Y5Si3 on AlP(001) / ML-r2SCAN with HSE06 band edges (remark: this method failed a lab check) / electron barrier 0.29 eV
BaAgGa3 (Cmcm) / ML-r2SCAN / bulk modulus 55 GPa
In2CuNi4SeO11 (Cm) / ML-r2SCAN+U and HSE06 / static permittivity 10.6
LaAlGaGe5 (R-3m) / ML-r2SCAN / plasma frequency 3.14 eV
Pb2Sc2Si2O9 (Pna21) / ML-r2SCAN / mean electron mass 1.00 m_e
BaCdTe2 (P3m1), cadmium self-interstitial / ML-HSE06 (remark: further charges may be stable) / transition level above valence band (+1/0) 1.28 eV
tetragonal spinel MnV2O4 (1 1 6) (I41/amd), from the bulk band edges / ML-r2SCAN / ionization energy 4.05 eV
film of cesium azide (112) on potassium fluoride (100) / ML-r2SCAN+rVV10 (remark: this method failed a lab check) / work of separation 0.29 J/m²
La2Cu2In (C2/c), (021) surface / ML-r2SCAN / work function 3.09 eV
In0.25Al0.125Ga0.625N/MgxZn1−xO (x = 0.375) heterostructure on AlN(10−10) / ML-HSE06 + spin-orbit coupling (remark: this method failed a lab check) / electron barrier from the first layer into the second 0.63 eV
cubic perovskite MgSnO3 / ML-r2SCAN+U, with HSE06's ε∞ / static permittivity 46.0
La2AlZn2PtAu (C2/m) / ML-r2SCAN / plasma frequency 3.40 eV
Sn2P (I4/mmm) / ML-r2SCAN+rVV10 / energy of formation 0.09 eV/atom
Tm2GaSiSe4 (P-3m1), neutral vacancy on the selenium sublattice, Se-rich limit / ML-r2SCAN / defect formation energy 3.60 eV
glassy 56.2SiO2·25B2O3·18.7TiO2 / ML-r2SCAN+rVV10 (remark: a learned potential made the glass) / formation energy -2.85 eV/atom
SrMg2Bi2 (P-3m1), tin at the bismuth position, growth conditions most conducive to defect formation / ML-r2SCAN+rVV10 with HSE06 band edges (remark: further charges may be stable) / formation energy with Fermi level in mid gap 0.15 eV
amorphous Nb8Se72As20 / ML-r2SCAN+rVV10 (remark: a learned potential made the glass) / formation energy -0.11 eV/atom
Pt3In2Se2 (R-3m) / ML-r2SCAN / energy of formation -0.46 eV/atom
LaScInTcO8 (P21/c) / ML-r2SCAN / shear modulus 54 GPa
Zr(0001) on PbO(001) (litharge structure) / ML-r2SCAN+rVV10 (remark: this method failed a lab check) / work of separation 1.10 J/m²
Ni9SnGe2 (I4/mmm) / ML-r2SCAN / shear modulus 90 GPa
Sc4Hf3N7 (R-3), neutral vacancy on the nitrogen sublattice, N-rich limit / ML-r2SCAN / defect formation energy 4.53 eV
HfSbN3 (R3c), neutral vacancy on the nitrogen sublattice, N-rich limit / ML-r2SCAN / defect formation energy 1.63 eV
Y2MgO4 (Fd-3m), vacancy on the oxygen sublattice / ML-r2SCAN+rVV10 with HSE06 band edges (remark: further charges may be stable) / transition level above valence band (+1/0) 4.16 eV
ScNiSi/CdZnTe2 (110) contact / ML-r2SCAN with HSE06 band edges (remark: this method failed a lab check) / electron barrier 0.41 eV
PbTa2O6 (C2/c), migration of the lead interstitial, ion charge: 2, path: the easiest / ML-r2SCAN on a learned potential's paths / migration barrier 0.84 eV
Cs6PtAuO2 (Pm-3m) / ML-r2SCAN+rVV10 / shear modulus 8.4 GPa
W7O18(PO4)2 (P321), (0001) surface / ML-r2SCAN+U / ionization energy 9.14 eV
ZrNi2Si2/diamond (110) contact / ML-r2SCAN / interface energy 3.97 J/m²
barium carbonate (001)/silica (001) (P41212) heterointerface / ML-r2SCAN+rVV10 with HSE06 band edges / valence offset (film less substrate) 1.28 eV
TaPd7 (P-6m2), single Pd ↔ Ta site swap, charge: 0 / ML-r2SCAN / energy to exchange two nearby atoms 1.11 eV
amorphous B28.1Al10.6Si2O53.3N5.9 / ML-r2SCAN+rVV10 (remark: a learned potential made the glass) / density 2.16 g/cm³